Machine-learning estimates, not calculations

Task: estimate the estimated r2SCAN meta-GGA result for V_Pt-mediated Ag_Pt diffusion in fcc Pt (space group Fm-3m, #225).
Answer: migration barrier 1.46 eV